Estimates, from a fitted model

For each compound: ML-estimated electron effective mass [m₀]; ML-estimated thermal conductivity [W/(m K)]
Sr₂.₇₆Ge₀.₂₄P₁₄ 1.01, 1.96
GaAlSe₃ 0.263, 1.38
KNdC₂S₆ 1.67, 1.11
In₀.₅Er₀.₅Te₀.₉₉ (space group #140) 0.393, 0.79
Cd₁.₁₅In₁.₇Pb₀.₁₄₅₅Co₀.₀₀₄₅O₄ 0.220, 5.2